1L-ZrSe3 in contact with Ag(110) | ML-r2SCAN+rVV10 with HSE06 band edges (remark: this method failed a lab check) | n-type Schottky barrier: 0.3 eV
1L-SnS in contact with PdBi2 | ML-r2SCAN+rVV10 with HSE06 band edges (remark: this method failed a lab check) | n-type Schottky barrier: 0.8 eV
1L-antimonene in contact with Nb(100) | ML-r2SCAN+rVV10 with HSE06 band edges (remark: this method failed a lab check) | n-type Schottky barrier: 1.2 eV
1L-phosphorene in contact with Co(0001) | ML-r2SCAN+rVV10 with HSE06 band edges (remark: this method failed a lab check) | n-type Schottky barrier: 0.6 eV
1L-antimonene in contact with HfN(100) | ML-r2SCAN+rVV10 with HSE06 band edges (remark: this method failed a lab check) | n-type Schottky barrier: 0.6 eV
1L-HfS2 in contact with Ru(0001) | ML-r2SCAN+rVV10 with HSE06 band edges (remark: this method failed a lab check) | n-type Schottky barrier: 0.4 eV
monolayer SnSe2 on Sc(0001) | ML-r2SCAN+rVV10 with HSE06 band edges (remark: this method failed a lab check) | n-type Schottky barrier: 0.4 eV
monolayer antimonene on Ni(111) | ML-r2SCAN+rVV10 with HSE06 band edges (remark: this method failed a lab check) | n-type Schottky barrier: 0.9 eV
1L-ZrS3 in contact with Rh(100) | ML-r2SCAN+rVV10 with HSE06 band edges (remark: this method failed a lab check) | n-type Schottky barrier: 0.3 eV
1L-SnS in contact with Fe(110) | ML-r2SCAN+rVV10 with HSE06 band edges (remark: this method failed a lab check) | n-type Schottky barrier: 0.9 eV
monolayer HfSe2 on TiN(100) | ML-r2SCAN+rVV10 with HSE06 band edges (remark: this method failed a lab check) | n-type Schottky barrier: 0.1 eV
monolayer MoSSe (Se side down) on Y(10-10) | ML-r2SCAN+rVV10 with HSE06 band edges (remark: this method failed a lab check) | n-type Schottky barrier: 0.7 eV
1L-BiOI in contact with Tl(10-10) | ML-r2SCAN+rVV10 with HSE06 band edges (remark: this method failed a lab check) | n-type Schottky barrier: -0.5 eV
1L-BiOBr in contact with Sn(100) | ML-r2SCAN+rVV10 with HSE06 band edges (remark: this method failed a lab check) | n-type Schottky barrier: -0.3 eV
1L-GaTe in contact with Ag(100) | ML-r2SCAN+rVV10 with HSE06 band edges (remark: this method failed a lab check) | n-type Schottky barrier: 0.5 eV
1L-MoSSe (S side down) in contact with In(101) | ML-r2SCAN+rVV10 with HSE06 band edges (remark: this method failed a lab check) | n-type Schottky barrier: 0.2 eV